# Output of a DFT surrogate for real and hypothetical materials (not simulated directly)

[ML-r²SCAN with hybrid band edges] amorphous Ta0.7Zr0.3O2.35 on a single-layer MoS2 substrate (remark: a learned potential made the glass; this method failed a lab check): electron tunneling barrier = 1.28 eV
[ML-r2SCAN] CoCrN2 (space group C2), (20-1) surface: surface energy σ = 1.51 J m-2
[ML-r²SCAN+rVV10] 2L-CuInP2I6 (remark: this method failed a lab check): work of separation = 0.218 J m-2
[ML-r²SCAN+rVV10] CaBa2H6 (space group P6_3mc, #186): bulk modulus B_0 = 33.7 GPa